formula	theory	remark	Schottky barrier height for electrons [eV]
1T-TaS2/monolayer SnSe2 junction	ML-r2SCAN+rVV10 with HSE06 band edges	this method failed a lab check	0.29
1T-TaSe2/monolayer InSe junction	ML-r2SCAN+rVV10 with HSE06 band edges	this method failed a lab check	0.84
VSe2/monolayer BiOBr junction	ML-r2SCAN+rVV10 with HSE06 band edges	this method failed a lab check	0.34
HfTe2/monolayer ZrS2 junction	ML-r2SCAN+rVV10 with HSE06 band edges	this method failed a lab check	0.26
monolayer h-BN on Ag(110)	ML-r2SCAN+rVV10 with HSE06 band edges	this method failed a lab check	2.31
Ag(111)/monolayer HfS2 junction	ML-r2SCAN+rVV10 with HSE06 band edges	this method failed a lab check	0.24
Ru(10-10)/monolayer phosphorene junction	ML-r2SCAN+rVV10 with HSE06 band edges	this method failed a lab check	0.58
monolayer PbI2 on VTe2	ML-r2SCAN+rVV10 with HSE06 band edges	this method failed a lab check	0.61
monolayer ZrNCl on Nb(110)	ML-r2SCAN+rVV10 with HSE06 band edges	this method failed a lab check	-0.15
monolayer GeS on Sn(101)	ML-r2SCAN+rVV10 with HSE06 band edges	this method failed a lab check	1.02
IrO2(110)/monolayer α-In2Se3 (octahedral In down) junction	ML-r2SCAN+rVV10 with HSE06 band edges	this method failed a lab check	0.13
PdBi2/monolayer HfS2 junction	ML-r2SCAN+rVV10 with HSE06 band edges	this method failed a lab check	0.24
monolayer PdS2 on NiAl(110)	ML-r2SCAN+rVV10 with HSE06 band edges	this method failed a lab check	0.77
Re(10-10)/monolayer WSi2N4 junction	ML-r2SCAN+rVV10 with HSE06 band edges	this method failed a lab check	0.76
Pb(111)/monolayer HfS2 junction	ML-r2SCAN+rVV10 with HSE06 band edges	this method failed a lab check	0.25
Ir(100)/monolayer BiOI junction	ML-r2SCAN+rVV10 with HSE06 band edges	this method failed a lab check	-0.34
monolayer ZrSe2 on PtTe	ML-r2SCAN+rVV10 with HSE06 band edges	this method failed a lab check	0.24
monolayer ZrNCl on ZrTe2	ML-r2SCAN+rVV10 with HSE06 band edges	this method failed a lab check	0.40
TiN(100)/monolayer WSi2N4 junction	ML-r2SCAN+rVV10 with HSE06 band edges	this method failed a lab check	0.08
NbN(100)/monolayer InSe junction	ML-r2SCAN+rVV10 with HSE06 band edges	this method failed a lab check	0.27
PtTe/monolayer ZrSe3 junction	ML-r2SCAN+rVV10 with HSE06 band edges	this method failed a lab check	0.42
Zr(10-10)/monolayer WSi2N4 junction	ML-r2SCAN+rVV10 with HSE06 band edges	this method failed a lab check	0.23
Ti3C2Cl2/monolayer HfS2 junction	ML-r2SCAN+rVV10 with HSE06 band edges	this method failed a lab check	0.24
Cu(100)/monolayer SnSe junction	ML-r2SCAN+rVV10 with HSE06 band edges	this method failed a lab check	0.57